Values estimated by a neural network for real and hypothetical materials (not simulated directly).

ML-r2SCAN gives a dilute Cr dopant in fcc silver a solution energy relative to the elemental solute of 0.70 eV.
ML-r2SCAN+rVV10 with HSE06 band edges gives the Xe (100) [Fm-3m]/TiO₂ (110) [P4₂/mnm] heterojunction a VBM of Xe relative to TiO₂ of 0.10 eV.